{"compound": "CoIn6Sn2", "space_group": "P-62m", "method": "ML-DFT (r2SCAN)", "spectral reflectance R(λ) at 633 nm [%]": 74.3}
{"compound": "rhombohedral PtTe(0001)/NdP(100) [Fm-3m] interface", "method": "ML-r2SCAN+rVV10 with HSE06 band edges", "remark": "this method failed a lab check; 4f levels left out", "Schottky barrier height for holes [eV]": 0.13}
{"compound": "Ca3Mg3Ag18Ir2Pd2", "space_group": "C2/m", "method": "ML-DFT (r2SCAN)", "density of states at the Fermi level [per eV per atom]": 0.344}
{"compound": "Sr2Zn4IrGa3", "space_group": "P-4m2", "method": "ML-DFT (r2SCAN)", "minimum unscreened plasma energy over polarizations [eV]": 2.80}
{"compound": "trigonal SrMg2Sb2(0001) with a cubic NaBr(100) overlayer, fit 2", "method": "ML-r2SCAN+rVV10", "interfacial dipole shift [eV]": -0.85}
{"compound": "Rb6CaO4", "space_group": "P63mc", "method": "ML-DFT (r2SCAN)", "energy separation ΔE to the next valence band [eV]": 0.000}
{"compound": "Sc5ZnP6", "space_group": "C2/m", "method": "ML-DFT (r2SCAN)", "Drude plasma energy (maximum over directions) [eV]": 3.33}
{"compound": "Yb6RhBa5", "space_group": "Cmmm", "method": "ML-DFT (r2SCAN)", "spectral reflectance R(λ) at 450 nm [%]": 50.6}